BiCa2BaK3Sb2 (Amm2, #38) by ML-r2SCAN+rVV10 shifted to the HSE06 gap => long-wavelength index of refraction 2.78
BaFe4CuS8 (F-43m, #216) by ML-r²SCAN => reflectance at the dip 32.0 %
InYbCaS4 (102) (Pnma, #62), from the bulk band edges by ML-r2SCAN+rVV10 => EA 5.29 eV
Ga2Rh3Mo (P4/mmm, #123) by ML-r²SCAN => universal anisotropy factor AU 0.274